Neural-network predictions for real and hypothetical materials (not simulated directly):

ML-r²SCAN run on SnK4Sb2Cl14 [P21/c] finished: static k value = 8.7
ML-r²SCAN run on La2ReCuN [P4/mmm] finished: predicted VBM–CBM gap = 0.00 eV
ML-r²SCAN run on PbGa2RaS6 [P1] finished: average electron effective mass = 0.94 mₑ
ML-r²SCAN run on NaSb3O4Br2 (110) surface [P-1], from the bulk band edges finished: IP = 5.97 eV